Approximate values from a learned model:

With ML-r2SCAN, we obtain for Cs2NHSO3 in Pban, no. 50 a CBM effective mass of 0.5 m0.
Calculations on ScCrF5 in Pnma with ML-r2SCAN+U yield a CBM effective mass of 4 m0.
Calculations on BaSrLi6PbO6 in C2/c with ML-r2SCAN yield a CBM effective mass of 1.3 m0.
Calculations on TaS2Br2 in P-1 with ML-r2SCAN+rVV10 yield a CBM effective mass of 1.7 m0.
Calculations on MgAl2SiAs4 in Cmcm with ML-r2SCAN yield a CBM effective mass of 0.4 m0.
With ML-r2SCAN+rVV10, we obtain for RbLaSeS in R3m, no. 160 a CBM effective mass of 0.7 m0.
Calculations on Rb2Li2TiS4 in P21 with ML-r2SCAN+rVV10 yield a CBM effective mass of 4 m0.
Calculations on AsS2Br2 in P-1, no. 2 with ML-r2SCAN+rVV10 yield a CBM effective mass of 1.7 m0.
With ML-r2SCAN+rVV10, we obtain for Rb3Na3CaBr8 in R-3m, no. 166 a CBM effective mass of 0.4 m0.
With ML-HSE06 with spin-orbit coupling where it matters, over all directions, we obtain for AgMgAlTe3 in P-42m a CBM effective mass of 0.21 m0.
With ML-r2SCAN, we obtain for NaAgCO3 in Pcca a CBM effective mass of 0.8 m0.
Calculations on Li3Fe3Cu3As13Se28 in P-1, no. 2 with ML-r2SCAN yield a CBM effective mass of 5 m0.